{"compound": "NaMnO₂(SeO₄)·H₂O", "space_group": "P2₁2₁2₁, no. 19", "method": "ML-DFT (r2SCAN)", "mean electron mass [m_e]": 4.0}